Surrogate-model predictions

Compound, Symmetry, System, Theory, Remark, Result
litharge-type SnO, -, W on Sn's site next to interstitial Sn, ML-HSE06, shallow levels aren't counted, transition level above valence band (+2/0) 0.49 eV
C, Fd-3m, N-on-C substitution adjacent to one F atom in an interstitial position, surrogate HSE06, shallow levels aren't counted, transition level above valence band (-1/-2) 5.21 eV
cuprite (Cu2O), -, Be replacing a Cu atom next to W at a Cu site, ML-estimated HSE06, shallow levels aren't counted, "+1/0 level, VBM-referenced 1.29 eV"
cubic Sc2O3, -, V_Sc-Fe_i pair, surrogate HSE06, shallow levels aren't counted, E(-2/-3) − E_VBM 5.38 eV
wurtzite GaN, P63mc, Cr_i-Ni_i complex, surrogate HSE06, shallow levels aren't counted, transition level above valence band (+4/+3) 0.07 eV
fluorite CaF2, -, Na substituting for Ca beside a K atom occupying a Ca site, ML-HSE06, shallow levels aren't counted, ε(0/-1) above the valence band maximum 1.57 eV
CuAu-type InGaAs2, -, "tantalum in place of one indium atom beside an antimony atom occupying an indium site, an ordered alloy", ML-estimated HSE06, shallow levels aren't counted, transition level above valence band (+3/+2) 0.06 eV
hexagonal La2O3, -, Zn_La-Zr_La pair, ML-predicted HSE06, shallow levels aren't counted, +1/0 charge-state transition energy above the VBM 0.78 eV